Estimates from a network trained on simulations for known or invented materials (not calculations)

At the ML-DFT-r2SCAN level, Cr9CuS8O8 in Immm shows a hydrostatic bulk modulus of 111 GPa.
At the ML-DFT-r2SCAN level, Ca1 O1 Sr1 Te1 in P3m1, #156 shows a cohesive energy of 4.60 eV/atom.
At the ML-DFT-r2SCAN level, Mg2 Rh1 Ru3 in R-3m, #166 shows an elastic constant (C11) of 283 GPa.
According to ML-r2SCAN+rVV10 with HSE06 band edges, a Sb-on-Sn substitution (Sb_Sn) in As6 Ca5 Sn2 in Pbam, #55 (remark: further charges may be stable) has a transition level below conduction band (+1/0) of 0.20 eV.
According to ML-r2SCAN+rVV10, Ge2 Mn3 Te6 in P-31c, #163 has a widest phonon gap of 16 cm-1.
At the ML-r2SCAN+rVV10 level, Hf1 S4 V1 in C2/m, #12 shows a largest spin moment within a sphere of 1.13 μB.
At the ML-r2SCAN+rVV10 and r2SCAN level, Ba1 Ra5 Te6 in C2/m, #12 shows a highest polar longitudinal frequency of 131 cm-1.
At the ML-r2SCAN+rVV10 level, ordered Y12NbTe1.5Se2S4.5Pd3 in C2/m, #12 shows a unscreened plasma energy of free electrons of 2.05 eV.